A fitted model's guesses for possibly hypothetical materials (not simulated directly).

Within ML-HSE06, a-Si33.5Ti2.1O50.9N13.5 (remark: a learned potential made the glass) is found to have an estimated gap with tail states of 3.51 eV.
Within ML-r²SCAN with HSE06 band edges, a Zn-on-S antisite defect in ZnMg3S4 (R3m) (remark: further charges may be stable) is found to have a transition level above valence band (+1/0) of 2.53 eV.
A (0 0 1) slab of Ti3TcO8 (C222) was studied in ML-r2SCAN, where its surface energy equals 0.97 J/m2.
Within ML-r2SCAN, MnPd5As (P4/mmm) is found to have a shear modulus of 59 GPa.
a-Si18.1Al15.9Y3O59.8N3.1 was studied in ML-r2SCAN (remark: a learned potential made the glass), where its estimated gap with tail states equals 4.05 eV.
A (1 0 1) slab of NiGeSe3 (C2/m) (from the bulk band edges) was studied in ML-r²SCAN+rVV10, where its ionization potential equals 5.64 eV.
Within ML-r2SCAN, a (1 5 0) slab of Li3FeN2 (Ibam) is found to have an ionization potential of 2.68 eV.
The (10-10) surface of La3Hf7As2Pd8 (P-3) was studied in ML-r2SCAN, where its work function equals 3.47 eV.
Na(110) bonded to YAlO3(001) was studied in ML-r²SCAN+rVV10 with HSE06 band edges, where its electron barrier equals 2.56 eV.
Within ML-r2SCAN, amorphous SiO2/HfO2 with an oxide layer of 75% Ac and 25% Al (remark: a learned potential made the glass; this method failed a lab check; the HfO2 is largely crystalline) is found to have a threshold shift of -0.480 V.
Within ML-r2SCAN, Li12In3C2F10 (Pmm2) is found to have a plasma frequency of 2.30 eV.
Within an ML model of a dielectric-dependent hybrid + SOC, the CaSnO3/KNbxSb1−xO3 (x = 0.5) interface (substrate: La0.5Bi0.5ScO3(001)) (remark: this method failed a lab check) is found to have an electron barrier from the first layer into the second of 0.03 eV.
Within ML-r2SCAN, RbLiTiO3 (C2/c) is found to have a bulk modulus of 68 GPa.
Nb2Co3Ge5Rh (P1) was studied in ML-r2SCAN, where its mean linear thermal expansion at 300 K equals 9.2 ppm/K.
Within ML-r2SCAN, nickel-gallium-silicon metallic glass (73 at.% Ni, 3 at.% Ga and 24 at.% Si) (remark: a learned potential made the glass; the modulus is about 15% above a fully relaxed glass's) is found to have a Young's modulus of 129 GPa.
Ca3AlNi3Pd7Pt (Amm2) was studied in ML-r2SCAN, where its estimated band gap equals 0.00 eV.